Output of a DFT surrogate for possibly hypothetical materials:

C9H14ClNO6 (C2/c) / ML-r2SCAN+rVV10 / effective mass of electrons 8 m_e
Ca(OH)I (C2/m) / ML-r2SCAN+rVV10 / effective mass of electrons 0.4 m_e
Ge11H11ClO3 (P21) / ML-r2SCAN+rVV10 / effective mass of electrons 1.3 m_e
ReCrF7 (C2221) / ML-r2SCAN+U / effective mass of electrons 10 m_e
GeNb2O6 (Pnma) / ML-DFT-r2SCAN / effective mass of electrons 2.3 m_e
KPaTe2Cl (P21/m) / ML-r2SCAN+rVV10 / effective mass of electrons 19 m_e
BePaRbH2Cl10 (P-1) / ML-r2SCAN+rVV10 / effective mass of electrons 48 m_e
MnRb3H5 (I4/mcm) / ML-DFT-r2SCAN / effective mass of electrons 3 m_e
Na3K2Br5 (C2/m) / ML-r2SCAN+rVV10 / effective mass of electrons 0.4 m_e
C10H4ClMnO4Cr (P-1) / ML-r2SCAN+rVV10 / effective mass of electrons 15 m_e
TiBaSi3O9 (C2/m) / ML-DFT-r2SCAN / effective mass of electrons 8 m_e
CoK2Se2 (Ibam) / ML-r2SCAN+rVV10 / effective mass of electrons 11 m_e
C18H12MnNO7 (P-1) / ML-DFT-r2SCAN / effective mass of electrons 9 m_e
CuRbCl4 (C2/c) / ML-r2SCAN+rVV10 / effective mass of electrons 4 m_e
In4ZnAs4Se (R3m) / ML-r2SCAN+rVV10 / effective mass of electrons 0.05 m_e
Cr3Li5F14 (P21/c) / ML-r2SCAN+U / effective mass of electrons 12 m_e
LaAgSn2P4S12 (Pm) / ML-DFT-r2SCAN / effective mass of electrons 2.1 m_e
RaGa2Te4P2Pb3 (P2) / ML-r2SCAN+rVV10 / effective mass of electrons 0.3 m_e
Ge12H7CeAs2O7 (Cc) / ML-r2SCAN+rVV10 / effective mass of electrons 2.2 m_e
Zn4Be6Ge3Zr7N20 (Pm), carriers: electrons / ML-HSE06 with spin-orbit coupling where it matters / effective mass of electrons 0.8 m_e
ScYN2 (P21/c) / ML-DFT-r2SCAN / effective mass of electrons 0.4 m_e
Sr8MgAlIn9O23 (P-1) / ML-HSE06 with spin-orbit coupling where it matters, over all directions / effective mass of electrons 0.4 m_e
V3ZnO8 (P21/m) / ML-r2SCAN+U / effective mass of electrons 5 m_e
C14H26As4O10 (P-1) / ML-r2SCAN+rVV10 / effective mass of electrons 4 m_e
ThSr2Cs3Se6 (C2/m) / ML-r2SCAN+rVV10 / effective mass of electrons 1.2 m_e
Be12Zn2CuO12F3 (R-3) / ML-r2SCAN+U / effective mass of electrons 0.7 m_e
Ag2Na4Se (I-42d) / ML-r2SCAN+rVV10 / effective mass of electrons 0.4 m_e
C10H10BCl2F4Mo (Pmmn) / ML-r2SCAN+rVV10 / effective mass of electrons 9 m_e
C17H9BrN2O2 (P-1) / ML-r2SCAN+rVV10 / effective mass of electrons 6 m_e
Sr5(BO3)3Cl (P61) / ML-DFT-r2SCAN / effective mass of electrons 0.5 m_e
ScLiRb2F6 (P3) / ML-DFT-r2SCAN / effective mass of electrons 18 m_e
Cs16Te3H8O (C2/m) / ML-r2SCAN+rVV10 / effective mass of electrons 0.6 m_e